# Neural-network predictions for materials that may not exist

ML-DFT (r2SCAN) run on In2Cd7Te2 [#12], neutral indium vacancy defect, in the indium-rich limit finished: defect formation enthalpy ΔHf = 0.45 eV
ML-DFT (r2SCAN) run on IrCo8Nb3 [#160], neutral cobalt vacancy defect, in the cobalt-rich limit finished: defect formation enthalpy ΔHf = 1.70 eV
ML-DFT (r2SCAN) run on zirconium nitride (ZrN) [#187], neutral nitrogen vacancy defect, in the nitrogen-rich limit finished: defect formation enthalpy ΔHf = 4.06 eV
ML-DFT (r2SCAN) run on LaRh2Si2 [I4/mmm], neutral Rh vacancy, Rh-rich finished: defect formation enthalpy ΔHf = 2.71 eV
ML-DFT (r2SCAN) run on ScNi2Zn [Fm-3m], neutral Ni vacancy, Ni-rich finished: defect formation enthalpy ΔHf = 0.48 eV
ML-DFT (r2SCAN) run on TiAlO2 [#123], neutral aluminum vacancy defect, in the aluminum-rich limit finished: defect formation enthalpy ΔHf = -0.52 eV
ML-DFT (r2SCAN) run on ScKO2 [#166], neutral oxygen vacancy defect, in the oxygen-rich limit finished: defect formation enthalpy ΔHf = 7.22 eV
ML-DFT (r2SCAN) run on TaMn8Si7N16 [#82], neutral nitrogen vacancy defect, in the nitrogen-rich limit finished: defect formation enthalpy ΔHf = 2.70 eV
ML-DFT (r2SCAN) run on Ni4Mn3FeTi8O24 [R3], neutral O vacancy, O-rich finished: defect formation enthalpy ΔHf = 5.31 eV
ML-r2SCAN+rVV10 run on SrNaSb [#62], neutral strontium vacancy defect, in the strontium-rich limit finished: defect formation enthalpy ΔHf = 3.81 eV
ML-DFT (r2SCAN) run on TeMoO6 [#4], neutral oxygen vacancy defect, in the oxygen-rich limit finished: defect formation enthalpy ΔHf = 1.53 eV
ML-r2SCAN+rVV10 run on AlGa2Sb3 [#119], neutral aluminum vacancy defect, in the aluminum-rich limit finished: defect formation enthalpy ΔHf = 2.55 eV
ML-DFT (r2SCAN) run on Lu2Sr2O5 [#11], neutral lutetium vacancy defect, in the lutetium-rich limit finished: defect formation enthalpy ΔHf = 12.17 eV
ML-r2SCAN+rVV10 run on Ga4CdSb4S [#160], neutral sulfur vacancy defect, in the sulfur-rich limit finished: defect formation enthalpy ΔHf = 2.97 eV
ML-DFT (r2SCAN) run on HfPd3Se2 [I4/mcm], neutral Pd vacancy, Pd-rich finished: defect formation enthalpy ΔHf = 1.01 eV
ML-DFT (r2SCAN) run on IrInO2 [#166], neutral oxygen vacancy defect, in the oxygen-rich limit finished: defect formation enthalpy ΔHf = 3.27 eV
ML-DFT (r2SCAN) run on Ti2Ge3Si [Pmma], neutral Si vacancy, Si-rich finished: defect formation enthalpy ΔHf = 0.86 eV
ML-DFT (r2SCAN) run on LiHfN2 [I41/amd], neutral N vacancy, N-rich finished: defect formation enthalpy ΔHf = -0.55 eV
ML-DFT (r2SCAN) run on Ga3B13As15P [#105], neutral gallium vacancy defect, in the gallium-rich limit finished: defect formation enthalpy ΔHf = 2.99 eV
ML-DFT (r2SCAN) run on nickel molybdate (NiMoO4) [#13], neutral oxygen vacancy defect, in the oxygen-rich limit finished: defect formation enthalpy ΔHf = 4.17 eV
ML-DFT (r2SCAN) run on Hf2C [#162], neutral hafnium vacancy defect, in the hafnium-rich limit finished: defect formation enthalpy ΔHf = 4.92 eV
ML-DFT (r2SCAN) run on RuBaO4 [#217], neutral barium vacancy defect, in the barium-rich limit finished: defect formation enthalpy ΔHf = 8.09 eV
ML-DFT (r2SCAN) run on Zr4KTe8 [#166], neutral tellurium vacancy defect, in the tellurium-rich limit finished: defect formation enthalpy ΔHf = 2.94 eV
ML-DFT (r2SCAN) run on YBa3B9O18 [#176], neutral boron vacancy defect, in the boron-rich limit finished: defect formation enthalpy ΔHf = 9.29 eV